These calculated values have been blurred a little, so none is exact.

Modelling the F_O–La_Hf center in monoclinic HfO2 with approximate PBE0, one finds that the pair binding energy (F_O^{-} + La_Hf^{-} -> (F_O-La_Hf)^{2-}, positive = bound) is about 1.13 eV.
Within approximate r2SCAN (VASP, unrelaxed), the electron injection barrier shift for silicon contacted by amorphous Ti0.50Si0.50 (sample 20) with S in place of Si at site 1 of plane 1 (4 neighboring Si atoms) comes to about -0.47 eV.
In the approximate DFT-HSE06 description of Pd diffusing interstitially in wurtzite GaN (+2 charge state, unpaired electrons: 2) (remark: If the spin changes on the way, to 0 unpaired electrons, the barrier in r2SCAN could be as low as 0.41 eV; If the spin changes on the way, to 0 unpaired electrons, the barrier in HSE06 could be as low as 0.44 eV), the migration energy for two-dimensional diffusion in the (0 0 1) plane is about 0.5 eV.
The approximate DFT-r2SCAN number for the segregation energy E_seg from the In0.5Al0.5As interior of substitutional Mg on the Al, Ga or In site at the In0.5Al0.5As/In0.5Ga0.5As(001) heterointerface (at a coverage of 0.72 × 10¹⁴ atoms cm⁻²) is -0.09 eV.
Note on the B-ended AlB2(0001) (aluminium diboride structure)–TiN(001) interface (remark: this method failed its lab check): interface separation energy with approximate r2SCAN+rVV10 is 2.7 J/m2.
Turning to zinc in ruthenium at 750 K, the approximate DFT-r2SCAN GB segregation energy at the energetically preferred site amounts to about -0.71 eV.
In the case of Si on Hf's site next to interstitial O in HfZrO4 (Pc, an ordered alloy) (remark: some electrons of Si_Hf–O_i(-4) may be the host's own; Si_Hf–O_i(-4) may not be converged; some electrons of Si_Hf(-2) may be the host's own), the pair binding energy (E_F at the CBM, positive = bound) from approximate DFT-HSE06 is about 0.48 eV.
The short answer is that the approximate DFT-r2SCAN energy of segregation per defect for a Σ13(320) grain boundary in Rh with B in hole 1 is about -1.3 eV.
Approximate DFT-HSE06 | the Si_Ga–Te_As center in zinc-blende GaAs (F-43m) | metastable (+/0) charge transition level below the CBM | 0.69 eV
For rhenium in silver at 500 K, we find the approximate DFT-r2SCAN Gibbs free energy of grain boundary segregation to be 0.0 eV.
With exchange and correlation described by approximate DFT-r2SCAN, the segregation energy E_seg from the In0.5Ga0.5As interior for the In0.5Al0.5As/In0.5Ga0.5As(001) heterostructure with an interfacial As atom replaced by Sb (at a coverage of 1.44 × 10¹⁴ atoms cm⁻²) is about 0.1 eV.
The table lists the approximate r2SCAN+rVV10 with HSE06 band edges VBM of the film relative to the substrate for a BaHCl(101)/RbTbS2(10-14) stack (remark: 4f levels left out) as about -0.4 eV.
The approximate DFT-HSE06 functional places the migration barrier along [0 0 1] for Ni diffusing interstitially in zircon-type HfSiO4 (neutral) at 0.05 eV.
The short answer is that the approximate DFT-HSE06 pair binding energy (neutral defects, positive = bound) for the Va_Be–Va_O center in wurtzite BeO (P6_3mc) is about 7.54 eV.
